ML-r2SCAN meta-GGA predicts that FeLaNSi (space group P4/nmm) (remark: without LO-TO splitting) has a top zone-centre optical mode of 696 1/cm.